Calculated results with some random noise added

According to approximate HSE06, the +3 state of diffusing La interstitials in Al2O3 (C2/m) (θ-phase) has a migration barrier (along [0 1 0]) of 1.58 eV.

At the approximate HSE06 level, the 1NN complex of interstitial H with a single Ca atom replacing La in rhombohedral LaAlO3 (R-3c) shows a charge-conserving binding energy for Ca_La(-1) + H_i(+1) → Ca_La–H_i(0) of 0.08 eV.

According to approximate r2SCAN, the Li interstitial, q = +1 in Y3Al5O12 (Ia-3d) (garnet) has a long-range migration barrier (in all three dimensions) of 0.09 eV.

At the approximate HSE06 level, Ti on Hf's site next to interstitial H in o-HfO2 (Pca21) shows an association energy for Ti_Hf(-1) + H_i(+1) → Ti_Hf–H_i(0) of 0.19 eV.

At the approximate HSE06 level, carbon in place of one nitrogen atom paired with titanium in place of one aluminum atom in wurtzite AlN shows a binding energy in the neutral charge state of 3.5 eV.

At the approximate HSE06 level, the Al_Ga-F_i complex in crystalline InGaZnO4, with Ga and Zn ordered in rows (remark: Al_Ga–F_i(+1) can rearrange into a lower defect; Al_Ga–F_i can rearrange into a lower defect) shows a E(+1/0) − E_VBM of 0.29 eV.

According to approximate HSE06, Y on Ca's site next to a vacancy of F in fluorite CaF2 has a pair binding energy (Y_Ca(+1) + v_F(+1) → Y_Ca–v_F(+2)) of -0.61 eV.

According to approximate HSE06, the nearest-neighbour configuration of a vacancy on the C sublattice and substitutional Sn on the C site in diamond has a complex binding energy with E_F at mid-gap of 9.5 eV.

According to approximate HSE06, N on the O site beside a F_O substitution in rutile GeO2 (remark: F_O–N_O(+4) may not be converged) has a +4/+1 ionization level above the VBM of 0.09 eV.

According to approximate HSE06, the Al-on-Y substitution with Al on the Y sublattice as its nearest neighbour in C-type Y2O3 has a binding energy associated with Al_Y(-1) + Al_Y(0) → Al_Y–Al_Y(-1) of 0.57 eV.

According to approximate HSE06, P at a site normally held by Si immediately neighbouring Ti on the Si sublattice in β-Si3N4 (P63/m) has a binding energy evaluated at mid-gap of 0.16 eV.

According to approximate HSE06, the F interstitial adjacent to one Mn atom in place of a host Ga atom in wurtzite GaN (remark: Mn_Ga–F_i can rearrange into a lower defect; F_i can rearrange into a lower defect) has a binding energy for E_F pinned at mid-gap of 1.2 eV.

According to approximate HSE06, a complex of P in place of one C atom and an extra, interstitial C atom in 4H-SiC (P63mc) has a complex binding energy with E_F at the conduction band's bottom of 0.92 eV.

At the approximate HSE06 level, Ga at a Cd site next to substitutional P on the Te sublattice in zinc-blende CdTe shows a pair binding energy (Ga_Cd(+1) + P_Te(-1) → Ga_Cd–P_Te(0)) of 0.2 eV.

According to approximate r2SCAN, interstitial In atoms, q = +3 in ZnS (F-43m) (zinc-blende) (remark: In r2SCAN a form with the displaced host atom further from the guest, or the host further rearranged, lies up to 0.3 eV below the lowest compact form) has a rate-limiting migration barrier (in all three dimensions) of 1.86 eV.

According to approximate HSE06, an Al atom occupying a Si site next to an Al atom occupying a Si site in zircon-type HfSiO4 has a fixed-charge binding energy (q = -2) of -0.05 eV.

At the approximate HSE06 level, the O monovacancy paired with a vacant Zr site at nearest-neighbour distance in zircon, ZrSiO4 (remark: v_O–v_Zr(-4) may not be converged; v_Zr(-4) may not be converged) shows an energy lowering upon pairing, v_O(0) + v_Zr(-4) → v_O–v_Zr(-4) of 0.72 eV.

According to approximate HSE06, the Mg-on-B substitution adjacent to substitutional C on the B site in c-BN has a binding energy (positive if they attract) (between neutral defects) of 5.25 eV.

At the approximate r2SCAN level, diffusing Br interstitials in charge state +1 in rutile TiO2 shows a long-range migration barrier (in all three dimensions) of 1.06 eV.

At the approximate HSE06 level, one C atom in place of a host S atom as a nearest neighbour of the C-on-S substitution in bulk 2H-WS2 shows a ε(0/-1) referenced to the valence band edge of 0.58 eV.

At the approximate HSE06 level, C on the P site paired with a Sn atom occupying an In site in zinc-blende InP (F-43m) shows a defect-pair binding energy for C_P(-1) + Sn_In(+1) → C_P–Sn_In(0) of 0.5 eV.

At the approximate r2SCAN level, Fe atom at an interstitial site in the +1 charge state in zinc-blende GaAs (unpaired electrons: 3) (remark: The search reached its limit of time before it had tried every likely hop, so a lower path is likelier than usual) shows a migration barrier (in all three dimensions) of 0.08 eV.

According to approximate HSE06, one La atom in place of a host Zr atom adjacent to substitutional Ta on the Hf site in Hf0.5Zr0.5O2 in hafnia's polar orthorhombic form, with Hf and Zr in alternate (001) planes (remark: some electrons of La_Zr–Ta_Hf(-4) may be the host's own; some electrons of Ta_Hf(-3) may be the host's own) has a complex binding energy for total charge -4 of 0 eV.

At the approximate HSE06 level, the nearest-neighbour pair of the Sn vacancy and substitutional In on the Sn site in litharge-type SnO shows a binding energy (positive if they attract) (In_Sn(-1) + v_Sn(-2) → In_Sn–v_Sn(-3)) of -0.43 eV.